Surrogate-model predictions

According to ML-r2SCAN+rVV10, YCu5(10-10) (P6/mmm) with a Mo3Si(100) (Pm-3n) overlayer has an interfacial work of separation of 3.47 J m-2.
At the ML-r2SCAN+rVV10 level, LaGaO3(110) (Pnma) with an Al5C3N(0001) (P63/mmc) overlayer shows an interfacial work of separation of 1.1 J m-2.
At the ML-r2SCAN+rVV10 level, Cu2HgGeS4(110) (I-42m) with a MgI2(01-11) (P-3m1) overlayer shows an interfacial work of separation of 0.29 J m-2.
According to ML-r2SCAN+rVV10, Pmmn RuB2(100) on P-3m1 ZrTe2(0001) has an interfacial work of separation of 0.86 J m-2.